Machine-learning estimates, not calculations

rhombohedral CuAlO₂ (011̄2) with an Y₂BiO₂ (103) overlayer by ML-predicted r2SCAN+rVV10 (remark: this method failed a lab check: work of separation) => interfacial work of separation 1.02 J/m2
Pm-3m ScPt(111) on Pm-3m LuMg(111) by ML-predicted r2SCAN+rVV10 => interfacial work of separation 3.54 J/m2